Estimates for ideal, clean interfaces

According to surrogate r2SCAN+rVV10, P4/mbm Mo3B2(201) on R-3m CuCrO2(1-102) (remark: this method failed a lab check: work of separation) has a W_sep of 1.87 J/m2. According to surrogate r2SCAN+rVV10, an orthorhombic CuSe2(010)/hexagonal Sc2O2S(0001) stack (remark: this method failed a lab check: work of separation) has a W_sep of 0.27 J/m2. At the surrogate r2SCAN+rVV10 level, a hexagonal Pd2Ge(10-10)/orthorhombic ZrPtGe(001) stack shows a W_sep of 3.06 J/m2. At the surrogate r2SCAN+rVV10 level, P2/c InTaO4(010) on R-3m Bi2Se3(0001) shows a W_sep of 0.34 J/m2. According to surrogate r2SCAN+rVV10, an orthorhombic PdGe(111)/cubic ThO2(111) stack (remark: this method failed a lab check: work of separation) has a W_sep of 0.9 J/m2. According to surrogate r2SCAN+rVV10, an orthorhombic Ir2Si(001)/rhombohedral RbTmO2(10-11) stack (remark: this method failed a lab check: work of separation) has a W_sep of 0.93 J/m2. According to surrogate r2SCAN+rVV10, I4/mmm NbGa3(101) on P63/mmc Co(10-10) has a W_sep of 3.32 J/m2. At the surrogate r2SCAN+rVV10 level, a cubic Yb(100)/orthorhombic CrB(111) stack shows a W_sep of 2.64 J/m2. At the surrogate r2SCAN+rVV10 level, I4/mcm Hf2Ge(101) on Fddd TiSi2(010) shows a W_sep of 3.21 J/m2. At the surrogate r2SCAN+rVV10 level, a hexagonal Zn(0001)/orthorhombic BaB2Se6(001) stack (remark: this method failed a lab check: work of separation) shows a W_sep of 0.38 J/m2. At the surrogate r2SCAN+rVV10 level, Tl(0001) on HfO2(001) (baddeleyite structure) (remark: this method failed a lab check: a work of adhesion's change between two substrates) shows a W_sep of 0.56 J/m2. At the surrogate r2SCAN+rVV10 level, Pm-3m HoHg(111) on Pm-3m NdB6(111) shows a W_sep of 2.03 J/m2. According to surrogate r2SCAN+rVV10, a cubic C(110)/cubic BaS(100) stack has a W_sep of 0.79 J/m2. According to surrogate r2SCAN+rVV10, an orthorhombic SrZnO2(001)/orthorhombic SiSe2(100) stack has a W_sep of 0.26 J/m2. At the surrogate r2SCAN+rVV10 level, a cubic NiMnSb(100)/monoclinic Ag2SiS3(001) stack (remark: this method failed a lab check: work of separation) shows a W_sep of 1.52 J/m2. At the surrogate r2SCAN+rVV10 level, a cubic Ir(100)/cubic V3Ge(110) stack shows a W_sep of 6.88 J/m2. According to surrogate r2SCAN+rVV10, LaInO3(001) (orthorhombic perovskite type) with a Be(0001) overlayer (remark: this method failed a lab check: a work of adhesion's change between two substrates) has a W_sep of 1.75 J/m2. At the surrogate r2SCAN+rVV10 level, a tetragonal Zr2Ni(110)/CsCl-type TiRe(100) stack shows a W_sep of 5.55 J/m2. At the surrogate r2SCAN+rVV10 level, a bct In(101)/cubic CuI(111)B stack (remark: this method failed a lab check: work of separation) shows a W_sep of 0.48 J/m2. According to surrogate r2SCAN+rVV10, a tetragonal Ba2PbO4(112)/rhombohedral GeTe(11-20) stack has a W_sep of 0.89 J/m2. At the surrogate r2SCAN+rVV10 level, a cubic NiAl(110)/orthorhombic ScSi(001) stack shows a W_sep of 2.46 J/m2. At the surrogate r2SCAN+rVV10 level, a t-HfO2(001)/cubic BaTe(100) stack shows a W_sep of 0.83 J/m2. According to surrogate r2SCAN+rVV10, a hexagonal Ru(10-10)/hexagonal NdGa2(0001) stack has a W_sep of 4.18 J/m2. At the surrogate r2SCAN+rVV10 level, a hexagonal Pt2B(0001)/hexagonal MgB2(10-11) stack shows a W_sep of 3.29 J/m2. According to surrogate r2SCAN+rVV10, a cubic TiC(100)/hexagonal WB2(0001) stack has a W_sep of 4.77 J/m2. According to surrogate r2SCAN+rVV10, a cubic Ca(100)/cubic LaRu2(100) stack has a W_sep of 2.07 J/m2. At the surrogate r2SCAN+rVV10 level, P63/mmc Re(10-10) on Pm-3m BaSnO3(110) (remark: this method failed a lab check: work of separation) shows a W_sep of 2.45 J/m2. According to surrogate r2SCAN+rVV10, a tetragonal TaO2(110)/FeSi-type PdGa(100) stack has a W_sep of 1.17 J/m2. According to surrogate r2SCAN+rVV10, Pm-3m PdCu3(110) on Fm-3m Pb(100) has a W_sep of 2.36 J/m2. At the surrogate r2SCAN+rVV10 level, a MAX-phase Ti2GaN(0001)/orthorhombic SrSn(111) stack shows a W_sep of 2.44 J/m2. At the surrogate r2SCAN+rVV10 level, a body-centered cubic Nb(110)/hexagonal LaGa2(0001) stack shows a W_sep of 3.4 J/m2. At the surrogate r2SCAN+rVV10 level, a cubic SrTl(110)/B1 KF(100) stack (remark: this method failed a lab check: work of separation) shows a W_sep of 0.42 J/m2.